At the ML-r2SCAN level, B6BiO7ScTe(01-12) surface [No. 146] (from the bulk band edges) shows an ionization potential of 5.06 eV.

At the ML-r2SCAN level, FeO2Rb(120) surface [No. 33] (from the bulk band edges) shows an ionization potential of 4.52 eV.

At the ML-r²SCAN+rVV10 level, CoSe8Zn7(110) surface [No. 216] (from the bulk band edges) shows an ionization potential of 5.84 eV.

According to ML-HSE06, Cd3HgMnS5(100) surface [No. 119] (from the bulk band edges) has an ionization potential of 6.46 eV.